This document contains no calculations or measurements, only machine-learned estimates of what each named method would give. Some random noise has been added.

The short answer is that the surrogate r2SCAN interface segregation energy (lowest-energy interface site minus semiconductor bulk site) for Ga on a host lattice site at the Si(110) face beneath a layer of Ti3Pd5 (remark: an idealized interface) is -0.89 eV.
For a system consisting of an interface between HfN and Si(110) containing substitutional Ga (remark: an idealized interface), the surrogate r2SCAN interfacial segregation energy (energy at the preferred interface site, taking the semiconductor interior as zero) is -0.8 eV.
The table lists the surrogate r2SCAN segregation energy for H at an interstitial site at the boundary between Si(001) and a film of amorphous HfSiO4 (remark: an idealized interface; a learned potential made the glass) as -0.3 eV.
As for Sb on a host lattice site in the interfacial region of Ti5Si3/Ge(001) (remark: an idealized interface), the bulk-to-interface segregation energy with surrogate r2SCAN comes out at about -1.20 eV.
In this work, the best-site segregation energy for the Pd_i defect at the interface between alpha-FeSi2 and SiGe(001) (remark: an idealized interface) at the surrogate r2SCAN level is -2.1 eV.
Evaluating the energy of segregation (dopant at the optimal interface site minus dopant in the semiconductor) for a single O interstitial at an interface site in the Cd/Si(111) stack (remark: an idealized interface) with surrogate r2SCAN gives -0.47 eV.
The table lists the surrogate r2SCAN bulk-to-interface transfer energy (dopant energy at the best interface site minus that in the semiconductor) for an extra Nb atom between lattice sites at the plane of contact between Mo3Si and Si(110) (remark: an idealized interface) as -2.7 eV.
The dopant segregation energy (best interface site relative to the semiconductor interior, negative if the interface is preferred) obtained with surrogate r2SCAN for an interstitial Au atom at the interface of V2B3 on Si(001) (remark: an idealized interface) is -2.5 eV.
The predicted segregation energy (best interface site versus semiconductor bulk, negative values favour pile-up) for interstitial Hf at the boundary between Si(111) and a film of Mg (hcp) (remark: an idealized interface), using surrogate r2SCAN, is -1.3 eV.
For an extra Cr atom between lattice sites at the boundary between Si(001) and a film of Ti3Au (remark: an idealized interface), the segregation energy (final minus initial energy as the dopant leaves the semiconductor interior for the best interface site) expected from surrogate r2SCAN is -2.2 eV.
For a substitutional N atom at the Ge(110) face beneath a layer of Tl (hcp) (remark: an idealized interface), the surrogate r2SCAN segregation energy (best interface site versus semiconductor bulk, negative values favour pile-up) is -1.15 eV.
